Surrogate-model predictions

osmium(0001)/Al-terminated aluminium diboride-type aluminum diboride (0001) stack
functional: ML-estimated r2SCAN+rVV10
remark: this method has passed no lab check, and failed one on pairs that react
work of interfacial separation per unit area: 4.27 J/m^2

tetragonal pentatantalum trisilicide (101)/hexagonal silver cobalt oxide (0001) interface
functional: ML-estimated r2SCAN+rVV10
remark: this method failed a lab check: work of separation
interface separation energy: 3.27 J/m^2

hexagonal Ta2AlC(0001)/cubic zirconia(111) interface
functional: ML-estimated r2SCAN+rVV10
remark: this method failed a lab check: work of separation
interface separation energy: 2.18 J/m^2

face-centered cubic silver(100)/cubic xenon(110) interface
functional: ML-estimated r2SCAN+rVV10
remark: this method failed a lab check: work of separation
interface separation energy: 0.22 J/m^2

P6322 Ni3N(10-11) on P-31m Ta2N(11-2-1)
functional: ML-estimated r2SCAN+rVV10
interface separation energy: 4.66 J/m^2

cubic lanthanum monoselenide (100)/CaCu5-type ThIr5(10-10) interface
functional: ML-estimated r2SCAN+rVV10
interface separation energy: 2.76 J/m^2

rhombohedral Ti8C5(0001)/hexagonal Pt2B(0001) interface
functional: ML-estimated r2SCAN+rVV10
interface separation energy: 6.25 J/m^2

R-3m Sb(0001) on P42/m La2Pd2O5(100)
functional: ML-estimated r2SCAN+rVV10
remark: this method failed a lab check: work of separation
interface separation energy: 0.56 J/m^2

thallium(0001)/delafossite-type PtCoO2(01−12) stack
functional: ML-estimated r2SCAN+rVV10
remark: this method has passed no lab check, and failed one on pairs that react
work of interfacial separation per unit area: 1.31 J/m^2

body-centered tetragonal indium(110)/half-Heusler ThNiSn(110) interface
functional: ML-estimated r2SCAN+rVV10
remark: this method failed a lab check: work of separation
interface separation energy: 1.71 J/m^2

P-6m2 ZrTe(10-11) on Pa-3 PdAs2(110)
functional: ML-estimated r2SCAN+rVV10
interface separation energy: 2.07 J/m^2

fcc gold(111)/cubic LuMg(111) interface
functional: ML-estimated r2SCAN+rVV10
interface separation energy: 3.62 J/m^2

Fm-3m Pd(111) on I4/m Ti5Te4(110)
functional: ML-estimated r2SCAN+rVV10
interface separation energy: 2.55 J/m^2

C15 MgCu2(111)/tetragonal SrGa4(103) interface
functional: ML-estimated r2SCAN+rVV10
interface separation energy: 2.2 J/m^2

cubic lithium iodide (111)/cubic lead selenide (100) interface
functional: ML-estimated r2SCAN+rVV10
interface separation energy: 0.37 J/m^2

cubic Ba3SnO(100)/tetragonal Zr5Te4(110) interface
functional: ML-estimated r2SCAN+rVV10
interface separation energy: 1.12 J/m^2

L12 trinickel silicide (110)/ferroelectric orthorhombic hafnium oxide (110) interface
functional: ML-estimated r2SCAN+rVV10
remark: this method failed a lab check: work of separation
interface separation energy: 2.79 J/m^2

cubic Cu3Au(111)/trigonal MgO2H2(0001) interface
functional: ML-estimated r2SCAN+rVV10
remark: this method failed a lab check: work of separation
interface separation energy: 0.46 J/m^2

orthorhombic barium carbonate (001)/rhombohedral Ba3Nb2O8(01-12) interface
functional: ML-estimated r2SCAN+rVV10
interface separation energy: 0.71 J/m^2

hexagonal titanium(10-10)/tetragonal pentamolybdenum trisilicide (100) interface
functional: ML-estimated r2SCAN+rVV10
interface separation energy: 4.72 J/m^2

fcc platinum(100)/rock-salt terbium arsenide (100) interface
functional: ML-estimated r2SCAN+rVV10
interface separation energy: 3.22 J/m^2

L12 NbIr3(111)/hexagonal tungsten disulfide (0001) interface
functional: ML-estimated r2SCAN+rVV10
remark: this method failed a lab check: work of separation
interface separation energy: 1.39 J/m^2

Pm-3m ScPd3(100) on Cmcm NiB(111)
functional: ML-estimated r2SCAN+rVV10
interface separation energy: 3.6 J/m^2

P63/mmc Zr(10-11) on I-42d CuGaS2(101)
functional: ML-estimated r2SCAN+rVV10
remark: this method failed a lab check: work of separation
interface separation energy: 2.79 J/m^2